Predictions of a model fitted to DFT for real and hypothetical materials (not first-principles results)

Crystal	Theory	Remark	Density [g/cm³]
53.1SnO$_{2}$–33.3ZnO–9.4ZrO$_{2}$–4.2Al$_{2}$O$_{3}$ glass (mol%)	ML-r2SCAN+rVV10	a learned potential made the glass	6.04
Ga$_{40}$Se$_{13}$As$_{10}$Te$_{37}$ glass	ML-r2SCAN+rVV10	a learned potential made the glass	5.23
As$_{7}$S$_{87}$Se$_{6}$ glass	ML-r2SCAN+rVV10	a learned potential made the glass	2.29
glassy Co$_{64}$Si$_{30}$Mo$_{6}$	ML-DFT-r2SCAN	a learned potential made the glass	7.67